Machine-learning estimates, not calculations

We ran estimated r2SCAN+rVV10 on R-3 ZnSnF6(01-12) on Pbca HfO2(010) and found that its work of separation is 1.83 J/m2.
We ran estimated r2SCAN+rVV10 on BaMgF4(010) [Cmc21] with a TiPtGe(110) [F-43m] overlayer and found that its work of separation is 1.15 J/m2.